In place of calculations or measurements, all entries below give a machine-learned model's estimate of what the named method would yield. Some random noise has been added.

For reference, the ML-estimated HSE06 pair binding energy (energy of the isolated neutral defects minus that of the neutral pair) for the nearest-neighbour configuration of Pd on the Si sublattice and the Ta-on-Si substitution in silicon is 2.1 eV.
If ML-estimated HSE06 is used for the first-neighbour pair formed by one Ru atom in an interstitial position and interstitial B in SiGe, ordered as zinc blende (the real alloy is random) (remark: all defects neutral), the resulting pairwise binding energy is 1.57 eV.
Method: ML-estimated HSE06; property: total binding energy (energy released on assembling the neutral cluster from isolated neutral defects); structure: a complex of one vacancy and two Zn and one Mg on adjoining lattice sites in silicon; value: about 5.8 eV.
The ML-estimated HSE06 prediction for the pair binding energy (neutral charge states, negative if unbound) of one Ba atom in place of a host Ge atom and Hf at an interstitial site in adjacent positions in the Ge lattice is about 2.30 eV.
The ML-estimated HSE06 result for the overall cluster binding energy (all species neutral, positive when more stable than the fully separated parts) of the CBeV cluster in silicon is 2.1 eV.
Q: What is the ML-estimated HSE06 pair binding energy for one N atom in place of a host Si atom paired with Nb substituting for Ge at nearest-neighbour distance in SiGe (F-43m) (remark: all defects neutral)? A: 2.14 eV.
The entry for a vacant site bordered by one P in substitutional positions in silicon with a single vanadium interstitial attached (remark: all defects neutral) records the ML-estimated HSE06 binding energy of the added interstitial as 3.19 eV.
We consider an interstitial Na atom paired with the Se_Ge substitutional defect at nearest-neighbour distance in SiGe, for which the ML-estimated HSE06 binding energy (neutral pair relative to its separate neutral parts, positive if bound) is 0.5 eV.
Based on ML-estimated HSE06, the defect-pair binding energy (all species neutral, positive for attraction) for a single Zr interstitial next to substitutional In on the Ge site in Ge is estimated at about 1.2 eV.
The value we adopt for the ML-estimated HSE06 neutral-state binding energy of SiGe, ordered as zinc blende (the real alloy is random) with the Ni_i defect sitting right next to Cu at an interstitial site is 0.5 eV.
ML-estimated HSE06 pair binding energy (neutral charge states, negative if unbound) for a pair of adjacent defects in SiGe, ordered as zinc blende (the real alloy is random) comprising substitutional Cr on the Ge site and S at an interstitial site: about 1.82 eV.
